Q: What does ML-DFT-r2SCAN give for Cu15Ag6GeB2Mo2 (space group P3m1)?
A: The plasma frequency is 3.94 eV.

Task: estimate the ML-DFT-r2SCAN result for Ba7CdSn12O32 (space group Cm).
Answer: electronic permittivity 3.57

Task: estimate the ML-DFT-r2SCAN result for NaBaAlWO6 (space group F-43m).
Answer: shear modulus 106 GPa

Q: What does ML-DFT-r2SCAN give for an amorphous SiO2/HfO2 stack with an oxide layer whose cations are 75% lithium and 25% scandium (remark: a learned potential made the glass; this method failed a lab check; the HfO2 is largely crystalline)?
A: The threshold shift is -0.715 V.